Within ML-r²SCAN, GdMn12 [I4/mmm] is found to have an elastic constant (C44) of 62.3 GPa.